Estimates, from a fitted model

# ML-estimated forbidden gap [eV]; ML-estimated total thermal conductivity [W m⁻¹ K⁻¹]; ML-estimated Debye temperature θ_D [K]
Eu2SiSeO4 2.24 3.28 346
Yb2CdSe0.2S3.8 2.43 2.15 231
Cu2Sn0.18Si0.82S3 1.99 1.45 337
SrBr2·H2O 5.94 0.96 220
Se0.27Te0.73 0.68 1.41 153
Ca3SrNi2Si4O14 4.61 2.57 551
Sr3Bi4S9 1.08 0.86 222
Cd2IN 2.06 2.43 187
Si0.25Ge0.75S2 3.42 2.94 266
BaMg2(SO4)3 8.23 2.65 453
Eu3In2As4 0.29 1.96 219
Ce2SnAs4P6O23 2.95 2.39 356
Cd3Se2Cl2 2.58 0.87 172
P0.93Al0.07 1.42 5.7 367
tetragonal Ba3BiSe4H (I4/mcm) 1.18 0.63 175
CsTl0.9Cl2.94I0.06 2.51 0.417 132